Surrogate-model predictions

Task: estimate the estimated r2SCAN+rVV10 result for Mo(110) [Im-3m] deposited on Ga2Te5(101) [I4/m] (remark: this method failed a lab check: work of separation).
Answer: work of interfacial separation 2.73 J/m^2

Task: estimate the estimated r2SCAN+rVV10 result for Al(110) [Fm-3m] deposited on NdGaO3(001) [Pnma] (remark: this method failed a lab check: work of separation).
Answer: work of interfacial separation 1.88 J/m^2